## Cu2S3Si [Imm2], Si(Cu), at the chemical potential limit most favorable to the defect
ML-r2SCAN with HSE06 band edges results
remark: further charges may be stable
defect formation energy at mid-gap: 2.90 eV

## K3O3SV [P21/m], C(S), at the chemical potential limit most favorable to the defect
ML-r2SCAN with HSE06 band edges results
remark: further charges may be stable
defect formation energy at mid-gap: 4.43 eV